| crystal | theory | remark | threshold-voltage change (ΔV<sub>TH</sub>) [V] |
|---|---|---|---|
| amorphous SiO<sub>2</sub>–HfO<sub>2</sub> dielectric stack incorporating a layer of Y–V–O with cation fractions of 75% Y and 25% V | ML-r²SCAN | a learned potential made the glass; this method failed a lab check; the HfO2 is largely crystalline | -0.314 |